Surrogate-model predictions

crystal  space group  system  theory  remark  result
polar orthorhombic HfO2  -  nearest-neighbor pair of Si substituting for Hf and an Ag atom occupying a Hf site  ML-estimated HSE06  shallow levels aren't counted  +1/0 level relative to the VBM 0.7 eV
β-Ga2O3  -  substitutional carbon on the oxygen sublattice paired with a carbon interstitial  ML-estimated HSE06  shallow levels aren't counted  +2/+1 thermodynamic level (from VBM) 2.51 eV
w-AlN  -  nearest-neighbour configuration of Cl substituting for N and the Ca_Al substitutional defect  estimated HSE06  shallow levels aren't counted  0/-1 charge-state transition energy above the VBM 5.29 eV
alpha-Al2O3  R-3c  Li replacing an Al atom paired with Ti at an Al site  estimated HSE06  shallow levels aren't counted  location of ε(-1/-2) above the valence band edge 5.17 eV
HfZrO4  Pc  nearest-neighbor pair of Si substituting for Zr and Cu at a Zr site, an ordered alloy  surrogate HSE06  shallow levels aren't counted  0/-1 charge-state transition energy above the VBM 1.09 eV
diamond cubic Si  -  one Y atom in place of a host Si atom and Ni at an interstitial site on neighbouring sites  estimated HSE06  shallow levels aren't counted  +1/0 thermodynamic level (from VBM) 0.47 eV
α-quartz SiO2  -  substitutional arsenic on the silicon sublattice next to interstitial sodium  surrogate HSE06  shallow levels aren't counted  E(+2/+1) − E_VBM 2.86 eV